Surrogate-model predictions

{"compound": "corundum (Al2O3)", "system": "complex formed by a Ga dopant on an O site and a vanadium interstitial defect", "method": "ML-HSE06 hybrid DFT", "remark": "shallow levels aren't counted", "trap level Et − Ev (-/2-) [eV]": 7.11}
{"compound": "m-HfO2", "system": "Fe-vacancy pair (Fe(Hf)–V(Hf))", "method": "ML-estimated HSE06 hybrid DFT", "remark": "shallow levels aren't counted", "trap level Et − Ev (0/-) [eV]": 1.16}
{"compound": "3C-SiC", "space_group": "F-43m", "system": "complex formed by an Ag dopant on a Si site and a vanadium interstitial defect", "method": "estimated HSE06 hybrid DFT", "remark": "shallow levels aren't counted", "trap level Et − Ev (0/-) [eV]": 1.69}